These calculated values have been blurred a little, so none is exact

[approximate HSE06] monoclinic HfO2 in P21/c, N on O's site next to interstitial H: trap level E_t − E_v (2-/0) = 4.38 eV